# Neural-network predictions for possibly hypothetical materials

| Crystal | Space group | Case | Method | Remark | Result |
|---|---|---|---|---|---|
| a-Al0.5Zr0.5O1.5N0.17/4H-SiC stack | - | - | ML-r²SCAN with hybrid band edges | a learned potential made the glass; this method failed a lab check | conduction band discontinuity (Al0.5Zr0.5O1.5N0.17 relative to 4H-SiC) 0.5 eV |
| Co2FeGe | Fm-3m | Co vacancy hopping, path: the easiest | ML-r²SCAN on a learned potential's paths | - | migration energy 1.6 eV |
| Mg3InN3 | P4_1 | N_i migration, ion charge: 2, path: the easiest | ML-r²SCAN on a learned potential's paths | - | migration energy 1.4 eV |
| BiOCl | P4/nmm | S on Cl's site | ML-r²SCAN+rVV10 with HSE06 band edges | further charges may be stable | (0/-) charge transition level above the VBM 1.2 eV |